# Machine-learning estimates for real and hypothetical materials (not simulated directly)

We ran ML-r2SCANh on PaON [P2_1/c] and found that its electronic contribution to the dielectric constant is 7.01.

When Hf6Zr4SnO21 [C2/m] is calculated with ML-r2SCAN meta-GGA, the electronic contribution to the dielectric constant is 4.77.

When Te2OF8 [P1] is calculated with ML-HSE06 hybrid DFT, the electronic contribution to the dielectric constant is 2.45.

We ran ML-HSE06 hybrid DFT on Zn4Al6O12Te [I-43m] and found that its electronic contribution to the dielectric constant is 3.05.

When MgSc2HfO6 [R3] is calculated with ML-r2SCANh, the electronic contribution to the dielectric constant is 3.89.

When Tl3MoF6 [P6_1] is calculated with ML-r2SCAN+U and HSE06, the electronic contribution to the dielectric constant is 3.17.

We ran ML-HSE06, on the structure from r2SCAN on K3V3O8 [P-3m1] and found that its electronic contribution to the dielectric constant is 3.53.

We ran ML-HSE06 hybrid DFT on Ba3BiSnO4 [P1] and found that its electronic contribution to the dielectric constant is 5.70.

We ran ML-HSE06 hybrid DFT on Y2VZn5SiNi25O36 [P21] and found that its electronic contribution to the dielectric constant is 4.72.

When CsAg2FeV2O8 [P-3] is calculated with ML-r2SCAN+U and HSE06, the electronic contribution to the dielectric constant is 4.30.

We ran ML-HSE06 hybrid DFT on KGdGeS4 [P23] and found that its electronic contribution to the dielectric constant is 4.48.

When GeSe3 [P1] is calculated with ML-r2SCAN and r2SCAN+rVV10, the electronic contribution to the dielectric constant is 6.98.